# Values estimated by a neural network for known or invented materials (not first-principles results)

Task: estimate the ML-r2SCAN+U shifted to the HSE06 gap result for Ca2Cu5CoO8 (space group P-4m2).
Answer: optical absorption coefficient for vertical transitions at a wavelength of 589 nm 0.0 per μm

Task: estimate the ML-r2SCAN+rVV10 shifted to the HSE06 gap result for TlPO2F2 (space group Cmcm).
Answer: optical absorption coefficient for vertical transitions at a wavelength of 589 nm 0.0 per μm

Q: What does ML-r2SCAN shifted to the HSE06 gap give for BaAl2TiO6 (space group C2/c)?
A: The optical absorption coefficient for vertical transitions at a wavelength of 589 nm is 0.0 per μm.

Q: What does ML-r2SCAN+rVV10 shifted to the HSE06 gap give for TcO2Cl3 (space group Pc)?
A: The optical absorption coefficient for vertical transitions at a wavelength of 589 nm is 0.0 per μm.